Neural-network predictions for known or invented materials

- AlxGa1−xAs (x = 0.375)/ZnSe interface, (110) orientation, at the in-plane lattice constant of InAs: ML-HSE06+SOC (remark: this method failed a lab check) hole barrier from the first layer into the second 0.7 eV